La₂MgZrO₆ in R3̄, No. 148 by ML-r2SCAN meta-GGA => hole mass (in the ab plane) 2.39 m_e
Ba2InAtO6 in P-3m1 by ML-r2SCAN meta-GGA => hole mass (in the ab plane) 1.00 m_e
Na₃ScU₂O₉ in P3̄m1, No. 164 by ML-r2SCAN meta-GGA => hole mass (in the ab plane) 1.96 m_e
Na₂CaPbCl₆ in R3, No. 146 by ML-r²SCAN+rVV10 => hole mass (in the ab plane) 5.9 m_e